# A fitted model's guesses for real and hypothetical materials (not simulated directly)

Calculations on triclinic Eu2Ta3Ga12Ni4Pt27 (P1) with ML-DFT-r2SCAN yield a G of 63 GPa. Calculations on triclinic C5H6Br2S5 (P-1) with ML-r²SCAN+rVV10 yield an E_f of 0.02 eV/atom. With ML-r²SCAN with HSE06's shift, we obtain for amorphous Sn77Ga11Mg7W5 oxide (remark: a learned potential made the glass; this method failed a lab check) an estimated optical band gap Eg from the Tauc plot of 2.69 eV. With ML-DFT-r2SCAN, we obtain for orthorhombic NbMn4P2 (Imm2) a G of 89 GPa. With ML-DFT-r2SCAN, we obtain for rhombohedral BaPt4P6 (R-3) a bulk modulus of 151 GPa. Calculations on the (0001) hexagonal V6Os7Ir2N3 surface (P-6m2) with ML-DFT-r2SCAN yield a DFT-r2SCAN adsorption energy of atomic fluorine of -0.46 eV. Calculations on ScGa2 on top of GaN(0001) with ML-r²SCAN with HSE06 band edges (remark: this method failed a lab check) yield an Ec − EF at the interface of 0.72 eV. With ML-DFT-r2SCAN, we obtain for amorphous Si46Fe26Mg20Al8 oxide (remark: a learned potential made the glass) a zero-frequency dielectric constant of 7.24. Calculations on amorphous lanthanum silicon aluminum oxide (Si/(La+Si+Al) = 0.25, Al/(La+Si+Al) = 0.08) with ML-DFT-r2SCAN (remark: a learned potential made the glass) yield a zero-frequency dielectric constant of 18.8. Calculations on TiNi2Ga on top of SiGe(110) with ML-r²SCAN with HSE06 band edges (remark: this method failed a lab check) yield an Ec − EF at the interface of 0.55 eV. With an ML model of a dielectric-dependent hybrid+SOC, we obtain for the PbTiO3/LaxY1−xScO3 (x = 0.5) heterojunction (substrate: KTa0.25Nb0.75O3(001)) (remark: this method failed a lab check) a VBM of PbTiO3 relative to La0.5Y0.5ScO3 of 1.10 eV. With ML-r²SCAN+U, we obtain for K10Ni12WO27 (P-4) a G of 21.7 GPa. Calculations on the (001) monoclinic Zr6Hg2C5 surface (Pm) with ML-DFT-PBEsol yield an E_vac − EF of 4.27 eV. Calculations on tetragonal Mg2PdZn (P4/mmm) with ML-DFT-r2SCAN yield an E_f of -0.43 eV/atom. With ML-r²SCAN+rVV10, we obtain for monoclinic K3LiHf2S6 (C2/m) (temperature: 300) an isotope-pure κph at T = 300 K, averaged over directions (BTE, r2SCAN) of 2.05 W/mK. Calculations on a-ZrH (atomic ratio Zr:H = 50:50, ρ = 1.790 g/cm³) with ML-r²SCAN+rVV10 (remark: a learned potential made the glass) yield a formation energy per atom of -0.42 eV/atom. With ML-RPBE, we obtain for the (100) surface of SrFeSn4 (I4/mcm) a RPBE adsorption energy of COOH of -0.77 eV. With ML-DFT-r2SCAN, we obtain for the (100) tetragonal Fe2Co4ZnAl surface (P4/mmm) a surface energy of 2.36 J/m^2. With ML-r²SCAN+rVV10, we obtain for a two-layer TaCl2S3 slab (remark: this method failed a lab check) a separation energy per unit area of 0.233 J/m^2. Calculations on the (10-10) hexagonal ScPd3B2 surface (P6/mmm) with ML-DFT-r2SCAN yield a surface energy of 1.48 J/m^2. Calculations on rhombohedral Ba4HfO6 (R-3c) with ML-DFT-r2SCAN yield a hole mass of 2.30 m0. With ML-DFT-r2SCAN, we obtain for the (011) surface of CuMgHfTe4 (Imma) an E_vac − EF of 5.03 eV. Calculations on amorphous potassium tin gallium oxide (Sn/(K+Sn+Ga) = 0.24, Ga/(K+Sn+Ga) = 0.12) with ML-r²SCAN+rVV10 (remark: a learned potential made the glass) yield a formation energy per atom of -1.92 eV/atom. With ML-DFT-r2SCAN, we obtain for monoclinic CuPaVTi6 (P21/m) a G of 45.1 GPa. With ML-r²SCAN+rVV10 with HSE06 band edges, we obtain for monolayer WSSe (Se side down) on AuIn2(111) (remark: this method failed a lab check) an Ec − EF at the interface of 0.87 eV. With ML-DFT-r2SCAN, we obtain for the (010) orthorhombic HfAl2Te2Se3 surface (Cmcm) an IP of 5.60 eV. Calculations on a dilute Cu impurity in Pt with ML-DFT-r2SCAN yield a solution energy relative to the elemental solute of -0.45 eV. With ML-r²SCAN+U, we obtain for monoclinic C14H9NOS (P21) a me* of 6.0 m0. With ML-DFT-r2SCAN, we obtain for tetragonal Mg14ZnO15 (I4/m) (at 300 K) a kL (no isotope scattering) of 25.6 W/mK. Calculations on the β-(AlxIn1−x)2O3 (x = 0.75)/β-(AlxGa1−x)2O3 (x = 0.25) heterojunction (substrate: β-Al0.25Ga1.75O3(010)) with an ML model of a dielectric-dependent hybrid+SOC (remark: this method failed a lab check) yield a VBM of β-Al1.5In0.5O3 relative to β-Al0.5Ga1.5O3 of -0.31 eV. With ML-r²SCAN+rVV10 with HSE06 band edges, we obtain for TiN(001) on CaO(110) (rock salt structure) an Ec − EF at the interface of 1.40 eV. Calculations on the Bi(01-12)/ML WS2 junction with ML-r²SCAN+rVV10 yield an unrelaxed interfacial cleavage energy of 0.34 J/m^2.